Estimates, from a fitted model

# ML-estimated energy gap of BaLaCuS3: 2.13 eV
Example 2.3. CdLiAs has an ML-estimated phononic thermal conductivity of 4.69 W/m·K.
material=Imma NiAlB14, property=ML-estimated bandgap, value=1.7 electron volts
Pt3Ge4's ML-estimated Debye temperature is 190 kelvins.